ML estimates:

According to ML-r2SCAN+rVV10, Fm-3m KH(100) on F-43m BAs(110) (remark: this method failed a lab check) has a work of interfacial separation of 0.25 J m⁻².
According to ML-r2SCAN+rVV10, cubic Rb₂TeCl₆(100) on top of cubic TaN(100) (remark: this method failed a lab check) has a work of interfacial separation of 0.58 J m⁻².
At the ML-r2SCAN+rVV10 level, orthorhombic RuP₂(101) on top of orthorhombic As₂O₅(100) (remark: this method failed a lab check) shows a work of interfacial separation of 2.12 J m⁻².
According to ML-r2SCAN+rVV10, Fd-3m ZrMo2(110) on Pnma ZrGe(010), fit 2 (remark: this method failed a lab check) has a work of interfacial separation of 3.79 J m⁻².
At the ML-r2SCAN+rVV10 level, L12 ScRh₃(111) on top of tetragonal BaTiO₃(100) (remark: this method failed a lab check) shows a work of interfacial separation of 2.38 J m⁻².
At the ML-r2SCAN+rVV10 level, orthorhombic ZnGeN₂(010) on top of monoclinic Ir₄Si₅(001), coincidence cell 4 (remark: this method failed a lab check) shows a work of interfacial separation of 2.85 J m⁻².
According to ML-r2SCAN+rVV10, cubic GaSb(100) on top of rhombohedral RbSmSe₂(112̄0) (remark: this method failed a lab check) has a work of interfacial separation of 0.64 J m⁻².
According to ML-r2SCAN+rVV10, monoclinic As₂Se₃(010) on top of cubic GaAs(111)B (remark: this method failed a lab check) has a work of interfacial separation of 0.49 J m⁻².
At the ML-r2SCAN+rVV10 level, cubic Cs₂GeF₆(111) on top of trigonal PtS₂(0001) (remark: this method failed a lab check) shows a work of interfacial separation of 0.23 J m⁻².
At the ML-r2SCAN+rVV10 level, Fd-3m Gd2Sn2O7(110) on Fm-3m LiH(100) (remark: this method failed a lab check) shows a work of interfacial separation of 0.77 J m⁻².
At the ML-r2SCAN+rVV10 level, R-3c GaF3(10-14) on Fddd TiSi2(010), fit 4 (remark: this method failed a lab check) shows a work of interfacial separation of 1.72 J m⁻².
At the ML-r2SCAN+rVV10 level, Pm-3m RuAl(100) on R-3m CaCN2(01-12) (remark: this method failed a lab check) shows a work of interfacial separation of 1.56 J m⁻².
At the ML-r2SCAN+rVV10 level, Fm-3m TaN(100) on I4/mcm SrS2(001) (remark: this method failed a lab check) shows a work of interfacial separation of 2.06 J m⁻².
According to ML-r2SCAN+rVV10, cubic AgCl(110) on top of CaMoS₄(101) [I4₁/a] (remark: this method failed a lab check) has a work of interfacial separation of 0.69 J m⁻².
At the ML-r2SCAN+rVV10 level, cubic AlAs(110) on top of cubic CoCr₂O₄(111) (remark: this method failed a lab check) shows a work of interfacial separation of 1.46 J m⁻².
According to ML-r2SCAN+rVV10, tetragonal SnO₂(101) on top of cubic AcH₂(111) (remark: this method failed a lab check) has a work of interfacial separation of 3.07 J m⁻².